# Neural-network predictions for possibly hypothetical materials (not calculations)

At the ML-HSE06 + SOC level, GaAs0.5625P0.3125Sb0.125/MgS0.4375Te0.5625 on GaSb(001) (remark: this method failed a lab check) shows an electron barrier from the first layer into the second of 1.24 eV. According to ML-HSE06 + SOC, the junction between InAs and In₀.₅Al₀.₅As, coherently strained to (110)-oriented InAs₀.₉₃₇₅Sb₀.₀₆₂₅ (remark: this method failed a lab check) has an electron barrier from the first layer into the second of 0.44 eV. At the ML-HSE06 + SOC level, the junction between AlP and GaAs₀.₅Sb₀.₅, coherently strained to (001)-oriented InP (remark: this method failed a lab check) shows an electron barrier from the first layer into the second of 0.28 eV. At the ML-HSE06 + SOC level, the junction between In₀.₉₃₇₅Ga₀.₀₆₂₅As₀.₆₈₇₅P₀.₃₁₂₅ and In₀.₃₇₅Al₀.₆₂₅As₀.₆₂₅Sb₀.₃₇₅, coherently strained to (001)-oriented In₀.₁₂₅Al₀.₈₇₅Sb (remark: this method failed a lab check) shows an electron barrier from the first layer into the second of 0.77 eV. According to ML-HSE06 + SOC, the junction between Al₀.₁₂₅Ga₀.₈₇₅As and In₀.₁₂₅Al₀.₈₇₅As, coherently strained to (001)-oriented Al₀.₉₃₇₅Ga₀.₀₆₂₅As (remark: this method failed a lab check) has an electron barrier from the first layer into the second of 0.10 eV. At the ML-HSE06 + SOC level, In0.3125Al0.6875As0.8125Sb0.1875/In0.125Al0.6875Ga0.1875As0.4375Sb0.5625 on InP(001) (remark: this method failed a lab check) shows an electron barrier from the first layer into the second of 0.25 eV. According to ML-HSE06 + SOC, Hg0.6875Zn0.3125Se0.75Te0.25/Hg0.125Zn0.5625Cd0.3125Se on In0.75Al0.25As(001) (remark: this method failed a lab check) has an electron barrier from the first layer into the second of 0.68 eV. According to ML-HSE06 + SOC, In0.375Al0.625As0.1875P0.8125/Zn0.5Mg0.5S0.5Se0.5 on GaAs(001) (remark: this method failed a lab check) has an electron barrier from the first layer into the second of 0.10 eV. At the ML-HSE06 + SOC level, the junction between In₀.₄₃₇₅Ga₀.₅₆₂₅As and Al₀.₁₂₅Ga₀.₈₇₅As₀.₃₇₅Sb₀.₆₂₅, coherently strained to (001)-oriented InP (remark: this method failed a lab check) shows an electron barrier from the first layer into the second of 0.63 eV. According to ML-HSE06 + SOC, In0.6875Ga0.3125P0.9375Sb0.0625/CdS on GaAs(001) (remark: this method failed a lab check) has an electron barrier from the first layer into the second of -0.47 eV. According to ML-HSE06 + SOC, the junction between GaAs₀.₄₃₇₅Sb₀.₅₆₂₅ and ZnS₀.₆₈₇₅Te₀.₃₁₂₅, coherently strained to (001)-oriented InAs (remark: this method failed a lab check) has an electron barrier from the first layer into the second of 0.19 eV. According to ML-HSE06 + SOC, AlSb/AlP on Al0.1875Ga0.8125P(001) (remark: this method failed a lab check) has an electron barrier from the first layer into the second of 0.19 eV. At the ML-HSE06 + SOC level, the junction between In₀.₁₂₅Ga₀.₈₇₅As₀.₁₂₅Sb₀.₈₇₅ and In₀.₂₅Al₀.₇₅As₀.₁₈₇₅Sb₀.₈₁₂₅, coherently strained to (001)-oriented GaSb (remark: this method failed a lab check) shows an electron barrier from the first layer into the second of 0.68 eV. At the ML-HSE06 + SOC level, the junction between Zn₀.₄₃₇₅Cd₀.₅₆₂₅Se and Al₀.₃₁₂₅Ga₀.₆₈₇₅As₀.₈₇₅Sb₀.₁₂₅, coherently strained to (001)-oriented InP (remark: this method failed a lab check) shows an electron barrier from the first layer into the second of 0.36 eV. According to ML-HSE06 + SOC, In0.6875Ga0.3125P/AlAs on Al0.9375Ga0.0625As(110) (remark: this method failed a lab check) has an electron barrier from the first layer into the second of 0.12 eV. At the ML-HSE06 + SOC level, the junction between Zn₀.₁₈₇₅Cd₀.₈₁₂₅S and In₀.₂₅Al₀.₇₅As₀.₆₂₅Sb₀.₃₇₅, coherently strained to (001)-oriented In₀.₈₁₂₅Al₀.₁₈₇₅As (remark: this method failed a lab check) shows an electron barrier from the first layer into the second of 0.86 eV. At the ML-HSE06 + SOC level, Zn0.75Mg0.25S/AlAs on InP(001) (remark: this method failed a lab check) shows an electron barrier from the first layer into the second of 0.07 eV. At the ML-HSE06 + SOC level, AlAs/In0.5625Al0.4375P on AlAs(001) (remark: this method failed a lab check) shows an electron barrier from the first layer into the second of 0.06 eV. According to ML-HSE06 + SOC, the junction between Ge and In₀.₁₈₇₅Al₀.₁₈₇₅Ga₀.₆₂₅As, coherently strained to (110)-oriented Si₀.₈₁₂₅Ge₀.₁₈₇₅ (remark: this method failed a lab check) has an electron barrier from the first layer into the second of 0.04 eV. According to ML-HSE06 + SOC, the junction between Si₀.₁₂₅Ge₀.₈₁₂₅Sn₀.₀₆₂₅ and MgS, coherently strained to (001)-oriented ZnS₀.₈₁₂₅Te₀.₁₈₇₅ (remark: this method failed a lab check) has an electron barrier from the first layer into the second of 0.56 eV. At the ML-HSE06 + SOC level, the junction between AlSb and InAs₀.₄₃₇₅P₀.₅₆₂₅, coherently strained to (110)-oriented GaSb (remark: this method failed a lab check) shows an electron barrier from the first layer into the second of -1.25 eV. At the ML-HSE06 + SOC level, the junction between Al₀.₃₇₅Ga₀.₆₂₅As₀.₆₈₇₅P₀.₃₁₂₅ and In₀.₀₆₂₅Al₀.₉₃₇₅As, coherently strained to (001)-oriented GaAs (remark: this method failed a lab check) shows an electron barrier from the first layer into the second of -0.16 eV. According to ML-HSE06 + SOC, the junction between AlAs₀.₈₇₅P₀.₁₂₅ and In₀.₅Al₀.₁₈₇₅Ga₀.₃₁₂₅P, coherently strained to (001)-oriented GaSb (remark: this method failed a lab check) has an electron barrier from the first layer into the second of -0.01 eV. At the ML-HSE06 + SOC level, In0.125Al0.75Ga0.125N/GaN on GaN(10−10) (remark: this method failed a lab check) shows an electron barrier from the first layer into the second of -0.38 eV.